Estimates from a network trained on simulations for materials that may not exist (not simulated directly):

Q: What does ML-DFT (r2SCAN) give for KTaO3 (space group R-3, no. 148)?
A: The electronic permittivity by r2SCAN is 3.37.

Task: estimate the ML-DFT (r2SCAN) result for the Pt impurity in Rh at T = 400 K.
Answer: free energy of segregation to grain boundaries -0.23 eV

Q: What does ML-r²SCAN with HSE06 band edges give for PdSn4 on top of GaAs(100) (remark: this method failed a lab check)?
A: The electron barrier is 0.70 eV.

Task: estimate the ML-r²SCAN+rVV10 result for Ga(010) on top of Co2Si-structured Ni2Si(210) (remark: this method failed a lab check).
Answer: work of separation 2.62 J/m²

Task: estimate the ML-DFT (r2SCAN) result for B2As2H7 (space group P-1, no. 2).
Answer: formation energy -0.08 eV per atom

Q: What does ML-r²SCAN+rVV10 with HSE06 band edges give for Rh(110) [Fm-3m]/Ca2Ta2O7(110) [Fd-3m] (remark: this method failed a lab check)?
A: The electron barrier is 1.72 eV.

Q: What does ML-HSE06+SOC give for In0.125Al0.875As0.5Sb0.5/MgTe, coherently strained to (001)-oriented GaSb (remark: this method failed a lab check)?
A: The hole barrier from the first layer into the second is 0.94 eV.

Q: What does an ML model of a learned potential give for a-Ta0.6Si0.3Ti0.1O1.673N0.418?
A: The density is 5.53 g/cm³.

Q: What does ML-DFT (r2SCAN) give for KH4B5C2O8 (space group Pma2, no. 28)?
A: The hole mass is 3.8 m_e.

Task: estimate the ML-DFT (r2SCAN) result for Na6Sn2O7 (space group P2/c, no. 13).
Answer: electronic permittivity by r2SCAN 3.06

Q: What does ML-r²SCAN+rVV10 give for a-P12Si38S50 (remark: a learned potential made the glass)?
A: The density is 2.08 g/cm³.

Q: What does ML-r²SCAN+U give for La2MnVI6 (space group P21/c, no. 14) (remark: without LO-TO splitting)?
A: The highest zone-center phonon frequency is 191 cm⁻¹.